Predictions of a model fitted to DFT for possibly hypothetical materials:

formula  method  remark  work of separation (WoS) [J/m^2]
cubic LiZn(100)/cubic AlAs(110) stack  ML-r²SCAN+rVV10  this method failed a lab check  1.2
Pnma LaBO3(101) on Pm-3m BaSnO3(100)  ML-r²SCAN+rVV10  this method failed a lab check  1.5
tetragonal NbAs(101)/hexagonal BaAl2O4(0001) stack  ML-r²SCAN+rVV10  this method failed a lab check  1.6
Fm-3m ErSb(100) on Pmc21 AlGaN2(010) [wurtzite (10-10)]  ML-r²SCAN+rVV10  this method failed a lab check  1.3
GaSe(0001) [P6_3/mmc]/monoclinic La2SiO5(100) stack  ML-r²SCAN+rVV10  this method failed a lab check  0.3
tetragonal Nb3Si2(100)/cubic Pr2O3(110) stack  ML-r²SCAN+rVV10  this method failed a lab check  2.0
Fm-3m PtSn2(111) on F-43m ZnTe(100)  ML-r²SCAN+rVV10  this method failed a lab check  0.6
cubic Nb3Pt(111)/hexagonal HfB2(10-11) stack  ML-r²SCAN+rVV10  this method failed a lab check  4.2
P-3m1 HfS2(0001) on I4/mcm SrS2(001), fit 2  ML-r²SCAN+rVV10  this method failed a lab check  0.2
orthorhombic CaSnO3(001)/cubic Nb3Au(110) stack, coincidence cell 3  ML-r²SCAN+rVV10  this method failed a lab check  4.1
P63/mmc Mg(0001) on Im-3m Cr(100)  ML-r²SCAN+rVV10  this method failed a lab check  1.9
cubic Na(100)/cubic GaAs(110) stack  ML-r²SCAN+rVV10  this method failed a lab check  0.8
rhombohedral KDyS2(10-14)/tetragonal Ni3P(110) stack  ML-r²SCAN+rVV10  this method failed a lab check  1.1
hexagonal Pt2B(0001)/cubic TaN(100) stack  ML-r²SCAN+rVV10  this method failed a lab check  3.0
orthorhombic Sb2Se3(100)/cubic MgSe(100) stack  ML-r²SCAN+rVV10  this method failed a lab check  0.3
rhombohedral InBO3(10-14)/cubic Na(111) stack  ML-r²SCAN+rVV10  this method failed a lab check  1.4
hexagonal YCuO2(11-20)/cubic Cu2O(110) stack  ML-r²SCAN+rVV10  this method failed a lab check  1.7
cubic NiO(100)/cubic CuS2(100) stack  ML-r²SCAN+rVV10  this method failed a lab check  0.8
tetragonal In(101)/cubic InP(110) stack  ML-r²SCAN+rVV10  this method failed a lab check  0.8
Fd-3m C(100) on Fm-3m Al(111)  ML-r²SCAN+rVV10  this method failed a lab check  4.4
tetragonal SrTiN2(001)/cubic VN(100) stack  ML-r²SCAN+rVV10  this method failed a lab check  1.1
Ia-3d Gd3Ga5O12(110) on P21/c Sr2B2O5(001)  ML-r²SCAN+rVV10  this method failed a lab check  1.7
cubic CoSb3(110)/tetragonal BiOBr(001) stack  ML-r²SCAN+rVV10  this method failed a lab check  0.3
orthorhombic Sr2GeSe4(010)/tetragonal CuGaS2(110) stack  ML-r²SCAN+rVV10  this method failed a lab check  0.6